Surrogate-model predictions

compound; symmetry; system; theory; migration barrier [eV]
tin(IV) oxide; P4₂/mnm; germanium diffusing interstitially, rutile, q=+2; ML-estimated HSE06 hybrid DFT; 1
titanium(IV) oxide; P4₂/mnm; nickel diffusing interstitially, rutile, q=+3; estimated r2SCAN meta-GGA; 1.04